These calculated values have been blurred a little, so none is exact

| Crystal | Space group | Case | Theory | Remark | Result |
|---|---|---|---|---|---|
| InGaZnO4 | P2/m, No. 10 | complex of W substituting for In and a H interstitial defect (W_{In}–H_{i}), long-range-ordered alloy | approximate HSE06 hybrid DFT | at or just beyond a band edge in HSE06 | (2+/+) CTL above the VBM 2.79 eV |
| HfZrO4 | Pc, No. 7 | complex of Al substituting for Zr and Y substituting for Zr (Al_{Zr}–Y_{Zr}), long-range-ordered alloy | approximate HSE06 hybrid DFT | - | pairing energy for (Al_{Zr}–Y_{Zr})^{0} formed from Al_{Zr}^{0} + Y_{Zr}^{0} (energy released on pairing) 1.72 eV |
| β-Ga2O3 | - | complex of F substituting for O and Sn substituting for Ga (F_{O}–Sn_{Ga}) | approximate HSE06 hybrid DFT | - | (2+/0) CTL above the VBM 3.76 eV |
| diamond cubic Si | - | complex of substitutional Ga and a Ni interstitial defect (Ga_{Si}–Ni_{i}) | approximate HSE06 hybrid DFT | - | (0/-) CTL above the VBM 1.06 eV |
| rocksalt MgO | - | complex of Ti substituting for Mg and a Mg-site vacancy (Ti_{Mg}–V_{Mg}) | approximate HSE06 hybrid DFT | - | (+/0) CTL above the VBM 0.13 eV |
| baddeleyite-type HfO2 | - | complex of In substituting for Hf and a H interstitial defect (In_{Hf}–H_{i}) | approximate HSE06 hybrid DFT | - | (0/2-) CTL above the VBM 4.04 eV |
| α-Al2O3 | R-3c, No. 167 | complex of F substituting for O and Hf substituting for Al (F_{O}–Hf_{Al}) | approximate HSE06 hybrid DFT | - | pairing energy for (F_{O}–Hf_{Al})^{2-} formed from F_{O}^{-} + Hf_{Al}^{-} (energy released on pairing) 2.04 eV |
| zinc-blende GaAs | F-43m | In on Ga's site next to Zn on Ga's site | approximate HSE06 hybrid DFT | - | pairing energy for neutral pair from neutral constituents (energy released on pairing) -0.27 eV |
| wurtzite GaN | P63mc, No. 186 | complex of C substituting for N and a Ga-site vacancy (C_{N}–V_{Ga}) | approximate HSE06 hybrid DFT | C_N–v_Ga(0) can rearrange into a lower defect; C_N–v_Ga can rearrange into a lower defect | (0/3-) CTL above the VBM 1.8 eV |
| 4H-SiC | - | complex of Mg substituting for Si and Sc substituting for Si (Mg_{Si}–Sc_{Si}) | approximate HSE06 hybrid DFT | - | (0/-) CTL above the VBM 0.38 eV |
| α-quartz GeO2 | P3121 | N on O's site next to Y on Ge's site | approximate HSE06 hybrid DFT | N_O–Y_Ge can rearrange into a lower defect; the host may rearrange around N_O–Y_Ge(+1) | (+/0) CTL above the VBM 3.2 eV |
| wurtzite AlN | P63mc | B on Al's site next to Mg on Al's site | approximate HSE06 hybrid DFT | - | (0/-) CTL above the VBM 1.41 eV |